Q: What does ML-r²SCAN+rVV10 with HSE06 band edges give for cesium lead chloride (110)/cubic cadmium sulfide (110)?
A: The valence band offset E_v(CsPbCl3) − E_v(CdS) is 0.76 eV.

Task: estimate the ML-r²SCAN result for the point defect Vac_Ti⁰ in ordered Zr0.5Ti0.5Ir (space group #123) (at the Ti-rich extreme).
Answer: E_f 2.53 eV